Estimates, from a fitted model

For each compound: ML-estimated lattice part of the thermal conductivity [W/(m K)]; ML-estimated volume per atom V₀ [Å³]
Nb₀.₈CoSb₀.₉₇Pb₀.₀₃ is 3.83 17.69
Nb₀.₈₆Co₀.₅Ni₀.₅Sb is 3.63 17.62
CaMg₂Ga₂ is 3.62 22.7
RuGe₀.₈₆Sb₂Te₀.₁₄ is 2.07 21.5
BiSbTeSe₀.₆S₁.₄ is 0.68 28.1
RbLi₂As is 1.55 24.6
SrTe₂Cu₂ is 1.03 24.7
LuPtPb is 3.26 21.9